Machine-learning estimates for possibly hypothetical materials (not first-principles results)

formula  method  remark  ΔVth [V]
amorphous SiO₂/HfO₂ stack with an oxide layer whose cations are 50% molybdenum and 50% tin  ML-r²SCAN  a learned potential made the glass; this method failed a lab check; the HfO2 is largely crystalline  -0.174
amorphous SiO₂/HfO₂ stack with an oxide layer whose cations are 75% dysprosium and 25% yttrium  ML-r²SCAN  a learned potential made the glass; this method failed a lab check; the HfO2 is largely crystalline  -0.388
amorphous SiO₂/HfO₂ stack with an oxide layer whose cations are 75% tungsten and 25% rubidium  ML-r²SCAN  a learned potential made the glass; this method failed a lab check; the HfO2 is largely crystalline  -0.877
amorphous SiO₂/HfO₂ stack with an oxide layer whose cations are 50% gadolinium and 50% lanthanum  ML-r²SCAN  a learned potential made the glass; this method failed a lab check; the HfO2 is largely crystalline  -0.561
amorphous SiO₂/HfO₂ stack with an oxide layer whose cations are 50% carbon and 50% yttrium  ML-r²SCAN  a learned potential made the glass; this method failed a lab check; the HfO2 is largely crystalline  -0.421
amorphous SiO2/HfO2 with an oxide layer of 75% Ag and 25% Ga  ML-r²SCAN  a learned potential made the glass; this method failed a lab check; the HfO2 is largely crystalline  -0.795
amorphous SiO2/HfO2 with an oxide layer of 75% Tl and 25% Sr  ML-r²SCAN  a learned potential made the glass; this method failed a lab check; the HfO2 is largely crystalline  -1.179
amorphous SiO₂/HfO₂ stack with an oxide layer whose cations are 50% cesium and 50% titanium  ML-r²SCAN  a learned potential made the glass; this method failed a lab check; the HfO2 is largely crystalline  -1.132
amorphous SiO₂/HfO₂ stack with an oxide layer whose cations are 75% lutetium and 25% ytterbium  ML-r²SCAN  a learned potential made the glass; this method failed a lab check; the HfO2 is largely crystalline  -0.256
amorphous SiO₂/HfO₂ stack with an oxide layer whose cations are 75% calcium and 25% lithium  ML-r²SCAN  a learned potential made the glass; this method failed a lab check; the HfO2 is largely crystalline  -0.874
amorphous SiO₂/HfO₂ gate stack with 10.9×10¹⁴ cations/cm² in its 50% B–50% Po oxide dipole layer  ML-r²SCAN  a learned potential made the glass; this method failed a lab check; the HfO2 is largely crystalline  -0.867
amorphous SiO₂/HfO₂ stack with an oxide layer whose cations are 50% barium and 50% europium  ML-r²SCAN  a learned potential made the glass; this method failed a lab check; the HfO2 is largely crystalline  -0.968
amorphous SiO₂/HfO₂ stack with an oxide layer whose cations are 75% samarium and 25% lanthanum  ML-r²SCAN  a learned potential made the glass; this method failed a lab check; the HfO2 is largely crystalline  -0.537
amorphous SiO₂/HfO₂ stack with an oxide layer whose cations are 75% molybdenum and 25% zirconium  ML-r²SCAN  a learned potential made the glass; this method failed a lab check; the HfO2 is largely crystalline  -0.212
amorphous SiO₂/HfO₂ stack with an oxide layer whose cations are 75% holmium and 25% uranium  ML-r²SCAN  a learned potential made the glass; this method failed a lab check; the HfO2 is largely crystalline  -0.231
amorphous SiO2/HfO2 with an oxide layer of 50% Sc and 50% W  ML-r²SCAN  a learned potential made the glass; this method failed a lab check; the HfO2 is largely crystalline  -0.140
amorphous SiO₂/HfO₂ stack with an oxide layer whose cations are 75% gallium and 25% barium  ML-r²SCAN  a learned potential made the glass; this method failed a lab check; the HfO2 is largely crystalline  -0.409
amorphous SiO₂/HfO₂ stack with an oxide layer whose cations are 75% scandium and 25% phosphorus  ML-r²SCAN  a learned potential made the glass; this method failed a lab check; the HfO2 is largely crystalline  -0.200
amorphous SiO₂/HfO₂ stack with an oxide layer whose cations are 75% calcium and 25% barium  ML-r²SCAN  a learned potential made the glass; this method failed a lab check; the HfO2 is largely crystalline  -1.045
amorphous SiO₂/HfO₂ stack with an oxide layer whose cations are 50% rubidium and 50% terbium  ML-r²SCAN  a learned potential made the glass; this method failed a lab check; the HfO2 is largely crystalline  -1.210
amorphous SiO2/HfO2 with an oxide layer of 50% Ba and 50% Zr  ML-r²SCAN  a learned potential made the glass; this method failed a lab check; the HfO2 is largely crystalline  -0.860
amorphous SiO₂/HfO₂ stack with an oxide layer whose cations are 75% scandium and 25% thallium  ML-r²SCAN  a learned potential made the glass; this method failed a lab check; the HfO2 is largely crystalline  -0.397
amorphous SiO₂/HfO₂ stack with an oxide layer whose cations are 75% gallium and 25% vanadium  ML-r²SCAN  a learned potential made the glass; this method failed a lab check; the HfO2 is largely crystalline  0.076
amorphous SiO₂/HfO₂ stack with an oxide layer whose cations are 75% gadolinium and 25% samarium  ML-r²SCAN  a learned potential made the glass; this method failed a lab check; the HfO2 is largely crystalline  -0.461
amorphous SiO₂/HfO₂ stack with an oxide layer whose cations are 50% indium and 50% scandium  ML-r²SCAN  a learned potential made the glass; this method failed a lab check; the HfO2 is largely crystalline  -0.121
amorphous SiO₂/HfO₂ with a dipole layer of Ge oxide (3.6×10¹⁴ cations/cm²)  ML-r²SCAN  a learned potential made the glass; this method failed a lab check; the HfO2 is largely crystalline  -0.060
amorphous SiO₂/HfO₂ stack with an oxide layer whose cations are 75% tungsten and 25% europium  ML-r²SCAN  a learned potential made the glass; this method failed a lab check; the HfO2 is largely crystalline  -0.247
amorphous SiO2/HfO2 with an oxide layer of 75% Ti and 25% Tc  ML-r²SCAN  a learned potential made the glass; this method failed a lab check; the HfO2 is largely crystalline  -0.243
amorphous SiO2/HfO2 with an oxide layer of 75% Ge and 25% Nd  ML-r²SCAN  a learned potential made the glass; this method failed a lab check; the HfO2 is largely crystalline  -0.201
amorphous SiO₂/HfO₂ stack with an oxide layer whose cations are 75% aluminum and 25% uranium  ML-r²SCAN  a learned potential made the glass; this method failed a lab check; the HfO2 is largely crystalline  0.090
amorphous SiO₂/HfO₂ gate stack with TaO_x dipole layer  ML-r²SCAN  a learned potential made the glass; this method failed a lab check; the HfO2 is largely crystalline  -0.220
amorphous SiO₂/HfO₂ gate stack with 10.9×10¹⁴ cations/cm² in its 50% Nb–50% Y oxide dipole layer  ML-r²SCAN  a learned potential made the glass; this method failed a lab check; the HfO2 is largely crystalline  -0.198